Estimates, from a fitted model

Columns: ML-estimated unit-cell parameter a [nm]; ML-estimated volume per atom [Å³]; ML-estimated thermal conductivity [W/(m K)]; ML-estimated temperature of fusion [K]; ML-estimated highest phonon frequency [cm⁻¹]
GaCoIr (space group #194): 0.411 12.93 10.5 1431 260
Sr₂MnNiO₆ (space group #87): 0.565 11.50 2.74 1685 650
Fe₄GaNd (space group #191): 0.574 15.46 10.0 1478 300
Cr₁.₁Ga₀.₉O₃ (space group #167): 0.491 9.60 7.1 2197 710
CeFe₂B₂ (space group #139): 0.361 12.59 19.4 1697 670
HfON (space group #129): 0.460 11.52 8.2 2319 840
Ca₂Zn (space group #139): 0.570 32.2 53 882 180
TiAl₈Fe₄ (space group #139): 0.79 13.97 14.4 1593 420